Formula & Theory & Free energy of solute segregation to grain boundaries [eV] \\
\hline
Br solute in Ni at 600 K & ML-r2SCAN & -1.27 \\
O solute in Al at 900 K & ML-r2SCAN & -0.29 \\
Br in Ti at 600 K & ML-r2SCAN & -0.54 \\
O solute in Mo at 400 K & ML-r2SCAN & -2.66 \\
O solute in Al at 750 K & ML-r2SCAN & -0.30 \\
Ca solute in Mo at 850 K & ML-r2SCAN & -1.44 \\
H solute in Au at 550 K & ML-r2SCAN & -0.14 \\
Zr solute in Ag at 400 K & ML-r2SCAN & -0.19 \\
Hf solute in Pt at 700 K & ML-r2SCAN & -0.04 \\
H in Ir at 650 K & ML-r2SCAN & -0.56 \\
Li solute in Au at 700 K & ML-r2SCAN & -0.08 \\
H solute in Rh at 850 K & ML-r2SCAN & -0.36 \\